## cubic LaSb(100) deposited on trigonal SrMg2Bi2(0001)
ML-r²SCAN+rVV10 results
remark: this method failed a lab check
interface separation energy: 0.85 J m-2

## amorphous La61Zn16Pt15Zr8 oxide
ML-r²SCAN+rVV10 results
remark: a learned potential made the glass
mass density ρ_m: 6.50 g cm⁻³